Properties predicted by machine learning for real and hypothetical materials (not calculations).

We ran ML-HSE on Ba5 Nb36 O96 Sn1 (#6) and found that its estimated band gap E_g is 2.87 eV.
We ran ML-HSE06 with spin–orbit coupling on In0.3125Al0.6875P/In0.625Ga0.375As0.6875Sb0.3125 on InAs(110) (remark: this method failed a lab check) and found that its ΔE_c (second layer relative to the first layer) is -0.35 eV.
We ran ML-RPBE on the B6 Cr2 Ir1 (111) surface (#8) and found that its DFT (RPBE) adsorption energy for O* is -0.80 eV.
We ran ML-r²SCAN on a neutral S vacancy (V_S) in Ba1 Bi2 S4 (#15) (sulfur-rich environment) and found that its formation energy E_f is 1.85 eV.
We ran ML-BEEF-vdW, on RPBE's structures on the Te8 Tl1 V5 (111) surface (#12) and found that its CH3 adsorption energy (BEEF-vdW) is 0.84 eV.
We ran ML-r2SCAN+rVV10 on melt-quenched amorphous Ta2O5–HfO2–TiO2–ZrO2 (55 mol% Ta2O5, 17.1 mol% HfO2, 15.5 mol% TiO2, 12.4 mol% ZrO2) (remark: a learned potential made the glass) and found that its ΔE_form is -3.17 eV/atom.
When a-SiO2/(Ga,Yb)O_x/a-HfO2 (interlayer with Ga:Yb = 50:50 and 3.6×10¹⁴ cations cm⁻²) is calculated with ML-r²SCAN (remark: a learned potential made the glass; this method failed a lab check; the HfO2 is largely crystalline), the V_t shift is -0.069 V.
When Na3 Pu1 Se6 Y2 (#176) is calculated with ML-r²SCAN, the CBM effective mass is 19.6 m0.
We ran ML-r²SCAN on the (110) surface of AgGe26Te26Br (F-43m) and found that its surface energy is 0.24 J/m^2.
We ran ML-r²SCAN on Ag1 Te2 Tm1 (#109) and found that its static dielectric constant κ is 21.3.
When LaBiFe2O6 (Pmn21) is calculated with ML-HSE06, on the structure from r2SCAN, the optical dielectric constant ε_∞ calculated with HSE06 is 6.08.
When Fr2 Mn3 Na1 O8 (#22) is calculated with ML-r2SCAN+U, the CBM effective mass is 7.1 m0.
When bilayer Fe2NiS4 is calculated with ML-r2SCAN+rVV10 (remark: this method failed a lab check), the interlayer separation energy is 0.423 J/m^2.
We ran ML-r²SCAN on the Os3 Pd1 Zr2 (0001) surface (#166) and found that its surface energy is 2.36 J/m^2.
When Co1 F4 Sn1 (#2) is calculated with ML-r2SCAN+U+rVV10, the hole mass is 3.8 m0.
When a KSb0.75Nb0.25O3/Pb0.5Ba0.5TiO3 heterostructure, coherently strained to (001)-oriented BaZr0.5Sn0.5O3 is calculated with an ML model of a dielectric-dependent hybrid with spin–orbit coupling (remark: this method failed a lab check), the ΔE_c (second layer relative to the first layer) is 1.05 eV.